Surrogate-model predictions

{"formula": "fluorite CaF2", "case": "nearest-neighbor pair of zinc in place of one calcium atom and phosphorus at a fluorine site", "xc": "ML-estimated HSE06", "energy lowering upon pairing, P_F(+6) + Zn_Ca(0) → P_F–Zn_Ca(+6) [eV]": 1.72}
{"formula": "HfZrO4", "sg": "Pc", "case": "Al_Hf-V_Hf complex, an ordered alloy", "xc": "ML-predicted HSE06", "binding energy (positive if they attract) (between neutral defects) [eV]": 1.15}
{"formula": "rutile GeO2", "case": "Mg atom occupying a Ge site next to a Ti_Ge substitution", "xc": "estimated HSE06", "pair binding energy at total charge +1 [eV]": 0.26}
{"formula": "bixbyite Sc2O3", "case": "empty Sc lattice site in the first coordination shell of C on the O sublattice", "xc": "estimated HSE06", "fixed-charge binding energy (q = -3) [eV]": 0.83}
{"formula": "monoclinic ZrO2", "sg": "P21/c", "case": "Ca on Zr's site next to P on Zr's site", "xc": "ML-predicted HSE06", "binding energy for Ca_Zr(-2) + P_Zr(-1) → Ca_Zr–P_Zr(-3) [eV]": 0.11}
{"formula": "2H-MoS2", "sg": "P63/mmc", "case": "complex of La on the Mo site and Si on the S site", "xc": "ML-HSE06", "binding energy of the complex formed via La_Mo(-1) + Si_S(-1) → La_Mo–Si_S(-2) [eV]": -0.26}
{"formula": "wurtzite AlN", "sg": "P63mc", "case": "complex of a C_i interstitial and a Li atom at an interstitial site", "xc": "ML-predicted HSE06", "defect-pair binding energy for C_i(0) + Li_i(+1) → C_i–Li_i(+1) [eV]": 0.7}
{"formula": "wurtzite GaN", "case": "extra, interstitial Li atom beside a K atom occupying a Ga site", "xc": "ML-estimated HSE06", "binding energy of the pair in charge state -1 [eV]": 1.33}